Rough figures, taken from calculations and perturbed at random

Compound; Space group; System; Functional; Remark; Result
m-HfO2; -; In_Hf-Y_Hf complex; approximate DFT-HSE06; "the host may rearrange around In_Hf–Y_Hf(0); the host may rearrange around In_Hf(+1); the host may rearrange around Y_Hf(+1)"; binding energy (positive if they attract) (Fermi level at the host's own trapped hole's level) 0.8 eV
diamond cubic Si; -; substitutional Au dopant neighboring a vanadium interstitial defect; approximate DFT-HSE06; -; binding energy (positive if they attract) (Au_Si(0) + vanadium_i(+1) → Au_Si–vanadium_i(+1)) 1.15 eV
monoclinic ordered Hf0.5Zr0.5O2; Pc; Sc_Hf-Ti_Hf complex, an ordered alloy; approximate DFT-HSE06; -; transition level above valence band (-1/-2) 3.72 eV
2H-MoS2; P63/mmc; Re on Mo's site next to a vacancy of Mo; approximate DFT-HSE06; the donor level of Re_Mo is probably too deep; binding energy (positive if they attract) (between neutral defects) 1.14 eV
4H-SiC; P6_3mc; Sc_Si-V_C complex; approximate DFT-HSE06; -; binding energy (positive if they attract) (Fermi level at the valence band's top) 1.72 eV
wurtzite GaN; P63mc; B on Ga's site next to interstitial N; approximate DFT-HSE06; -; transition level above valence band (+1/0) 1.69 eV
alpha-Al2O3; R-3c; La on Al's site next to Si on Al's site; approximate DFT-HSE06; -; binding energy (positive if they attract) (La_Al(0) + Si_Al(+1) → La_Al–Si_Al(+1)) 0.45 eV
SiO2; P3221; Fe migration by the interstitial mechanism, α-quartz, charge +2, unpaired electrons: 4; approximate DFT-HSE06; -; migration barrier (along [0 0 1]) 0.26 eV
rutile GeO2; P4_2/mnm; N_O defect; approximate DFT-HSE06; the host may rearrange around N_O(+4); transition level above valence band (+4/0) 0.44 eV
m-ZrO2; -; Cl_O-V_Zr complex; approximate DFT-HSE06; "Cl_O–v_Zr(+1) can rearrange into a lower defect; the host may rearrange around Cl_O–v_Zr(+1); Cl_O–v_Zr can rearrange into a lower defect"; transition level below conduction band (+1/-1) 4.18 eV
zinc-blende InP; F-43m; O_P-Sn_In complex; approximate DFT-HSE06; -; binding energy (positive if they attract) (between neutral defects) 0.83 eV
cubic MgO; Fm-3m; Al_Mg-V_Mg complex; approximate DFT-HSE06; -; binding energy (positive if they attract) (between neutral defects) 5.98 eV